## Y (space group Fm-3m), interstitial yttrium diffusion, path: the easiest
ML-r2SCAN on a learned potential's paths results
migration energy: 0.22 eV

## AgInS2 (space group R-3m), Ag migration by the interstitial mechanism, path: the easiest
ML-r2SCAN on a learned potential's paths results
migration energy: 0.08 eV

## NbFeO4 (space group P2/c), V_Fe migration, ion charge: 3, path: the easiest
ML-HSE06 on a learned potential's paths results
migration energy: 1.93 eV

## MoY6O12 (space group R-3), V_Y migration, ion charge: 3, path: the easiest
ML-HSE06 on a learned potential's paths results
migration energy: 2.44 eV

## Hf4Y4Te9 (space group P1), V_Te migration, path: the easiest
ML-r2SCAN on a learned potential's paths results
migration energy: 1.92 eV

## HfMgSe3 (space group Cmc21), interstitial magnesium diffusion, ion charge: 2, path: the easiest
ML-r2SCAN on a learned potential's paths results
migration energy: 1.05 eV

## Ru3Ni (space group Cccm), V_Ru migration, path: the easiest
ML-r2SCAN on a learned potential's paths results
migration energy: 1.78 eV

## CsS2IO8 (space group C2/m), V_Cs migration, ion charge: 3, path: the easiest
ML-HSE06 on a learned potential's paths results
migration energy: 0.72 eV

## enargite-type Cu3PS4, V_Cu migration, ion charge: 1, path: the easiest
ML-r2SCAN on a learned potential's paths results
migration energy: 0.76 eV

## Ag2Sr5N (space group Fmmm), V_N migration, path: the easiest
ML-r2SCAN on a learned potential's paths results
migration energy: 1.60 eV

## CdS (space group F-43m), interstitial sulfur diffusion, path: the easiest
ML-r2SCAN+rVV10 on a learned potential's paths results
migration energy: 0.42 eV

## PdSc2 (space group I4/mmm), V_Sc migration, path: the easiest
ML-r2SCAN on a learned potential's paths results
migration energy: 0.55 eV